# Values estimated by a neural network for materials that may not exist

When SnS monolayer/TaN(110) is calculated with ML-r2SCAN+rVV10 with HSE06 band edges (remark: this method failed a lab check), the electron barrier is 1.1 eV. When Mn at infinite dilution in bcc chromium metal is calculated with ML-r2SCAN meta-GGA, the heat of solution from its element is 0.3 eV. When monoclinic MgNiP2O7 (C2) is calculated with ML-HSE06 hybrid DFT, the electronic permittivity is 2.8. When Ba on the Pt site (Ba_Pt) in monoclinic Ba8PtSi2O14 (C2) is calculated with ML-HSE06 hybrid DFT (remark: further charges may be stable), the transition level above valence band (0/-1) is 0.8 eV.